Formula  Symmetry  Functional  Result
intermetallic CrFe$_{2}$Co$_{4}$  Immm  ML-r²SCAN  elastic stiffness C66 143.1 GPa
P6$_{2}$22 NbSi$_{2}$(10$\bar{1}$1)/P6$_{3}$/mmc Ru(0001) junction  -  ML-r²SCAN+rVV10  CPD -0.46 eV
potassium rubidium holmium sulfide (K$_{3}$RbHo$_{4}$S$_{8}$)  R$\bar{3}$m  ML-r²SCAN+rVV10  effective mass of holes in the a–b plane 0.63 m₀
sodium iron oxide (Na$_{2}$FeO$_{3}$)  P$\bar{1}$  ML-r²SCAN+U  T$_{CW}$ -226 K